Wherever a method is named below, the value is a machine-learned estimate of what it would give, not a calculation or measurement. Some random noise has been added.

Going by estimated DFT-HSE06, the binding energy (positive if they attract) (between neutral defects) for the Cu_W-Mn_W associate in 2H-tungsten disulphide should be 0.9 eV.
The pairing energy (neutral pair from neutral constituents, energy cost of separating the pair) that estimated DFT-HSE06 assigns to an Au–Ba defect pair (Au_Ti–Ba_Ti) in anatase O₂Ti (I4₁/amd) is 0.29 eV.
Result for Ni_{i}–Ti_{i} in cubic BAs (No. 216), estimated DFT-HSE06 level, binding energy (positive if they attract) (between neutral defects): 1.1 eV.
With estimated DFT-HSE06, the binding energy E<sub>b</sub> for neutral defects (isolated defects minus complex) for Sb on Ga's site next to interstitial Ni in CuAu-I ordered InGaAs2 (P-4m2, an ordered alloy) is 0.5 eV.
The binding energy E$_{b}$ (neutral defects, positive if bound) for Mn on C's site next to S on C's site in C (Fd-3m), according to estimated DFT-HSE06, is 5.3 eV.
In estimated DFT-HSE06, the binding energy for neutral pair from neutral constituents (> 0 is attractive) associated with the manganese interstitial complexed with arsenic at the phosphorus position in 3C-GaP is about 0.7 eV.
